Q: What does an ML model of a dielectric-dependent hybrid + spin-orbit coupling give for β-AlIn0.5Ga0.5O3/β-(Al0.25Ga0.75)2O3, (010) orientation, at the in-plane lattice constant of β-Al1.5In0.25Ga0.25O3 (remark: this method failed a lab check)?
A: The hole barrier from the first layer into the second is -0.06 eV.

Task: estimate the ML model of a dielectric-dependent hybrid + spin-orbit coupling result for β-Al1.25In0.25Ga0.5O3/β-Al0.75In0.25GaO3, (−201) orientation, at the in-plane lattice constant of β-Al0.25Ga1.75O3 (remark: this method failed a lab check).
Answer: hole barrier from the first layer into the second -0.17 eV

Task: estimate the ML model of a dielectric-dependent hybrid + spin-orbit coupling result for NaNbO3/KTa0.75Nb0.25O3 on SrTiO3(001) (remark: this method failed a lab check).
Answer: hole barrier from the first layer into the second 0.04 eV

Q: What does an ML model of a dielectric-dependent hybrid + spin-orbit coupling give for PbTiO3/AgTaO3, (001) orientation, at the in-plane lattice constant of AgTa0.75Nb0.25O3 (remark: this method failed a lab check)?
A: The hole barrier from the first layer into the second is 0.52 eV.

Q: What does an ML model of a dielectric-dependent hybrid + spin-orbit coupling give for SrZr0.75Sn0.25O3/BaSnO3, (001) orientation, at the in-plane lattice constant of LaInO3 (remark: this method failed a lab check)?
A: The hole barrier from the first layer into the second is -0.06 eV.

Task: estimate the ML model of a dielectric-dependent hybrid + spin-orbit coupling result for Y0.5Bi0.5Ga0.25Lu0.75O3/AgTa0.25Nb0.75O3 on NdGaO3(001) (remark: this method failed a lab check).
Answer: hole barrier from the first layer into the second 0.36 eV

Q: What does an ML model of a dielectric-dependent hybrid + spin-orbit coupling give for K0.5Ag0.5Ta0.5Nb0.5O3/KNbO3, (001) orientation, at the in-plane lattice constant of KTaO3 (remark: this method failed a lab check)?
A: The hole barrier from the first layer into the second is 0.17 eV.

Task: estimate the ML model of a dielectric-dependent hybrid + spin-orbit coupling result for Sr0.5Pb0.5Zr0.25Hf0.75O3/LaAl0.25Sc0.75O3 on LaInO3(001) (remark: this method failed a lab check).
Answer: hole barrier from the first layer into the second 0.64 eV

Q: What does an ML model of a dielectric-dependent hybrid + spin-orbit coupling give for β-Al0.5In0.25Ga1.25O3/β-Al1.25In0.25Ga0.5O3 on β-AlGaO3(−201) (remark: this method failed a lab check)?
A: The hole barrier from the first layer into the second is 0.29 eV.

Task: estimate the ML model of a dielectric-dependent hybrid + spin-orbit coupling result for β-Ga2O3/β-Al1.25In0.5Ga0.25O3, (−201) orientation, at the in-plane lattice constant of β-In0.5Ga1.5O3 (remark: this method failed a lab check).
Answer: hole barrier from the first layer into the second 0.08 eV

Task: estimate the ML model of a dielectric-dependent hybrid + spin-orbit coupling result for β-Al0.75In0.5Ga0.75O3/β-AlIn0.25Ga0.75O3, (−201) orientation, at the in-plane lattice constant of β-Al1.25In0.25Ga0.5O3 (remark: this method failed a lab check).
Answer: hole barrier from the first layer into the second 0.37 eV

Task: estimate the ML model of a dielectric-dependent hybrid + spin-orbit coupling result for Ba0.5Pb0.5ZrO3/LaYO3 on PbTiO3(001) (remark: this method failed a lab check).
Answer: hole barrier from the first layer into the second 0.56 eV

Q: What does an ML model of a dielectric-dependent hybrid + spin-orbit coupling give for SrSnO3/Ca0.5Pb0.5SnO3, (001) orientation, at the in-plane lattice constant of LaInO3 (remark: this method failed a lab check)?
A: The hole barrier from the first layer into the second is -1.16 eV.

Task: estimate the ML model of a dielectric-dependent hybrid + spin-orbit coupling result for Sr0.5Ca0.5TiO3/K0.5Ag0.5Nb0.75Sb0.25O3, (001) orientation, at the in-plane lattice constant of KTaO3 (remark: this method failed a lab check).
Answer: hole barrier from the first layer into the second 0.09 eV

Task: estimate the ML model of a dielectric-dependent hybrid + spin-orbit coupling result for Ba0.5Ca0.5Zr0.75Hf0.25O3/Sr0.5Pb0.5SnO3, (001) orientation, at the in-plane lattice constant of PbHf0.75Ti0.25O3 (remark: this method failed a lab check).
Answer: hole barrier from the first layer into the second -0.89 eV

Q: What does an ML model of a dielectric-dependent hybrid + spin-orbit coupling give for LaAl0.25Y0.75O3/Sr0.5Ca0.5Zr0.5Hf0.5O3, (001) orientation, at the in-plane lattice constant of SrTiO3 (remark: this method failed a lab check)?
A: The hole barrier from the first layer into the second is 0.56 eV.